Estimated by a model fitted to DFT

## 2H-MoS2 [P63/mmc], Zr substituting for Mo next to Se occupying one S site
ML-estimated HSE06 results
binding energy, neutral complex from neutral partners: -0.06 eV

## GaP [F-43m], Na_i with charge +1, zinc-blende
surrogate r2SCAN results
long-range migration barrier: 1.05 eV

## hexagonal La2O3 [P-3m1], C_La-Cu_i complex
surrogate HSE06 results
remark: shallow levels aren't counted
transition level for -2/-3 relative to the VBM: 4.13 eV

## 4H-SiC, 1NN complex of a single Sb atom replacing C with Ti on the C sublattice
surrogate HSE06 results
binding energy of the complex formed via Sb_C(+1) + Ti_C(0) → Sb_C–Ti_C(+1): 0.16 eV

## wurtzite ZnO, 1NN complex of substitutional C on the O site with Ti substituting for Zn
ML-HSE06 results
remark: shallow levels aren't counted
transition level above valence band (+1/0): 2.29 eV

## monoclinic ZrO2 [P21/c], Al on Zr's site next to Sb on Zr's site
surrogate HSE06 results
binding energy evaluated at mid-gap: 0.41 eV

## θ-Al2O3 [C2/m], substitutional F on the O site and Sb at a site normally held by Al on neighbouring sites
ML-estimated HSE06 results
charge-conserving binding energy for F_O(-1) + Sb_Al(-2) → F_O–Sb_Al(-3): 2.13 eV

## ceria (CeO2), nearest-neighbor pair of interstitial Co and substitutional Fe on the Ce sublattice
surrogate HSE06 results
binding energy for Fe_Ce(-2) + Co_i(+1) → Fe_Ce–Co_i(-1): 1.51 eV

## cuprite Cu2O, Be_Cu-In_Cu complex
ML-predicted HSE06 results
binding energy (positive if they attract) (between neutral defects): -0.26 eV

## monoclinic HfO2 [P21/c], interstitial Cu next to interstitial vanadium (V, which isn't a vacancy)
ML-predicted DFT-HSE06 results
binding energy (positive if they attract) (Cu_i(+1) + vanadium_i(+2) → Cu_i–vanadium_i(+3)): -0.08 eV

## wurtzite GaN, nearest-neighbor pair of Zr substituting for Ga and O at a N site
ML-predicted HSE06 results
binding energy when E_F lies at the valence band's top: -0.49 eV

## β-Si3N4, V_N-V_N complex
surrogate HSE06 results
energy gain upon v_N(-2) + v_N(-2) → v_N–v_N(-4): -0.06 eV

## zinc-blende InP, one Si atom in place of a host In atom next to a single Cr interstitial
ML-estimated HSE06 results
remark: shallow levels aren't counted
location of ε(+3/+2) above the valence band edge: 0.05 eV

## cubic GaAs, Ga on As's site next to interstitial Na
surrogate HSE06 results
reaction energy gain for Ga_As(-1) + Na_i(+1) → Ga_As–Na_i(0): 0.54 eV

## bixbyite Y2O3, complex of P at an O site and interstitial C
ML-predicted HSE06 results
remark: shallow levels aren't counted
+8/+7 charge-state transition energy above the VBM: 0.83 eV

## Ru, vacancy-assisted B on Ru sites (with V_Ru), hcp
ML-r2SCAN results
diffusion barrier: 1.59 eV

## wurtzite AlN, B on Al's site next to Si on N's site
surrogate HSE06 results
binding energy with pair and constituents neutral: 1.45 eV

## tetragonal SrTiO3 [I4/mcm], Lu on Sr's site next to interstitial O
estimated HSE06 results
remark: shallow levels aren't counted
distance of the +1/-1 level below the conduction band: 1.21 eV

## fluorite CaF2, sodium on the calcium site paired with a chromium atom at an interstitial site
estimated HSE06 results
binding energy (positive if they attract) (Na_Ca(-1) + Cr_i(+3) → Na_Ca–Cr_i(+2)): 1.9 eV

## bixbyite In2O3 [Ia-3], fluorine substituting for oxygen paired with a nickel atom at an interstitial site
estimated HSE06 results
remark: shallow levels aren't counted
ε(+2/+1) above the valence band maximum: 1.93 eV

## β-Ga2O3, molybdenum at a gallium site beside hafnium replacing a gallium atom
ML-HSE06 results
remark: shallow levels aren't counted
+2/+1 level, VBM-referenced: 2.75 eV

## HfZrO4 [Pc], Ta_Zr substitutional defect adjacent to Si substituting for Hf, an ordered alloy
ML-estimated HSE06 results
energy lowering upon pairing, Si_Hf(-2) + Ta_Zr(-3) → Si_Hf–Ta_Zr(-5): -0.57 eV

## crystalline InGaZnO4, with Ga and Zn ordered in rows, Ge on Ga's site next to a vacancy of Ga
surrogate HSE06 results
binding energy with the Fermi level at the valence band's top: 0.38 eV

## diamond cubic Si [Fd-3m], empty Si lattice site paired with an extra Mn atom between lattice sites at nearest-neighbour distance
estimated HSE06 results
binding energy for v_Si(-1) + Mn_i(0) → v_Si–Mn_i(-1): 2.93 eV